Surrogate-model predictions

estimated r2SCAN+rVV10 run on cubic NiSi₂(110) on a cubic KH(110) substrate (remark: this method failed a lab check: work of separation) finished: interface separation energy = 1.28 J/m^2
estimated r2SCAN+rVV10 run on orthorhombic GeSe(100) on a rhombohedral RbYS₂(101̄4) substrate finished: interface separation energy = 0.36 J/m^2
estimated r2SCAN+rVV10 run on orthorhombic Ru₅Si₃(010) on a tetragonal CuAu(110) substrate finished: interface separation energy = 3.1 J/m^2
estimated r2SCAN+rVV10 run on cubic LaS(100) on a hexagonal MoP(0001) substrate finished: interface separation energy = 2.67 J/m^2
estimated r2SCAN+rVV10 run on cubic Pd₃Sn(100) on a monoclinic Ni₃Sn₄(201̄) substrate finished: interface separation energy = 3.07 J/m^2
estimated r2SCAN+rVV10 run on TaN(112̄0) (P6̄m2) on a tetragonal MnGa(001) substrate finished: interface separation energy = 3.99 J/m^2
estimated r2SCAN+rVV10 run on P63/mmc Hf(10-11) on P4/nmm PbBrF(001) (remark: this method failed a lab check: work of separation) finished: interface separation energy = 1.55 J/m^2
estimated r2SCAN+rVV10 run on Immm K2PtS2(011) on Fm-3m LiH(100) finished: interface separation energy = 0.33 J/m^2
estimated r2SCAN+rVV10 run on orthorhombic MoP₂(010) on a hexagonal BeO(101̄0) substrate (remark: this method failed a lab check: work of separation) finished: interface separation energy = 0.33 J/m^2
estimated r2SCAN+rVV10 run on cubic YIr₂(100) on an orthorhombic Ca₂GeO₄(100) substrate (remark: this method failed a lab check: work of separation) finished: interface separation energy = 1.52 J/m^2
estimated r2SCAN+rVV10 run on R-3m BaNiF6(10-10) on P-3m1 Pr2O2S(0001) finished: interface separation energy = 1.52 J/m^2
estimated r2SCAN+rVV10 run on P42/mnm RuO2(110) on Amm2 BaTiO3(100) (remark: this method failed a lab check: work of separation) finished: interface separation energy = 1.71 J/m^2
estimated r2SCAN+rVV10 run on Zr(0001) in contact with B-terminated TiB₂(0001) (aluminium diboride type) (remark: this method has passed no lab check, and failed one on pairs that react) finished: work of interfacial separation per unit area = 7.43 J/m^2
estimated r2SCAN+rVV10 run on cubic YZn(100) on a rhombohedral Sr₂NI(0001) substrate (remark: this method failed a lab check: work of separation) finished: interface separation energy = 0.57 J/m^2
estimated r2SCAN+rVV10 run on Fm-3m HfB12(100) on P6/mmm TaB2(0001) finished: interface separation energy = 4.99 J/m^2
estimated r2SCAN+rVV10 run on Fm-3m Cu(100) on P6/mmm TiB2(10-11) finished: interface separation energy = 3.25 J/m^2
estimated r2SCAN+rVV10 run on tetragonal Cu₂HgGeS₄(001) on a cubic Ag₃PO₄(100) substrate finished: interface separation energy = 0.68 J/m^2
estimated r2SCAN+rVV10 run on orthorhombic WP₂(010) on an orthorhombic MgGeN₂(120) substrate (remark: this method failed a lab check: work of separation) finished: interface separation energy = 2.43 J/m^2
estimated r2SCAN+rVV10 run on Ga(010) on Mo2C(110) (ζ-Fe2N structure) (remark: this method has passed no lab check, and failed one on pairs that react) finished: work of interfacial separation per unit area = 3.4 J/m^2
estimated r2SCAN+rVV10 run on cubic VH₂(111) on an orthorhombic TiGe₂(001) substrate finished: interface separation energy = 2.38 J/m^2
estimated r2SCAN+rVV10 run on hexagonal WN(0001) on an orthorhombic PdSi(101) substrate finished: interface separation energy = 4.08 J/m^2
estimated r2SCAN+rVV10 run on Pnma MoGe2(001) on P-3m1 SiTe2(10-10) finished: interface separation energy = 1.92 J/m^2
estimated r2SCAN+rVV10 run on Ir(111) in contact with WO₃(001) (monoclinic tungsten trioxide type) (remark: this method failed a lab check: a work of adhesion's change between two substrates) finished: work of interfacial separation per unit area = 0.71 J/m^2
estimated r2SCAN+rVV10 run on orthorhombic NiGe(011) on an orthorhombic TiSi(001) substrate finished: interface separation energy = 2.2 J/m^2
estimated r2SCAN+rVV10 run on trigonal TiSe₂(0001) on a rhombohedral RbHoO₂(0001) substrate (remark: this method failed a lab check: work of separation) finished: interface separation energy = 0.41 J/m^2
estimated r2SCAN+rVV10 run on trigonal PtTe₂(0001) on a monoclinic LaNbO₄(110) substrate (remark: this method failed a lab check: work of separation) finished: interface separation energy = 0.43 J/m^2
estimated r2SCAN+rVV10 run on Fd-3m LaNi2(100) on F-43m ZnS(100) (remark: this method failed a lab check: work of separation) finished: interface separation energy = 2.49 J/m^2
estimated r2SCAN+rVV10 run on Fm-3m HfN(100) on Fm-3m GdSb(100) finished: interface separation energy = 1.8 J/m^2
estimated r2SCAN+rVV10 run on cubic CoGa(110) on an orthorhombic NiGe(101) substrate finished: interface separation energy = 2.85 J/m^2
estimated r2SCAN+rVV10 run on monoclinic Pt₃Si(101̄) on a rhombohedral BiAlO₃(112̄0) substrate (remark: this method failed a lab check: work of separation) finished: interface separation energy = 2.23 J/m^2
estimated r2SCAN+rVV10 run on cubic ZnTe(110) on a cubic BaZrO₃(110) substrate finished: interface separation energy = 1.05 J/m^2
estimated r2SCAN+rVV10 run on P63mc BeO(10-10) on Cmcm InBr(010) finished: interface separation energy = 0.42 J/m^2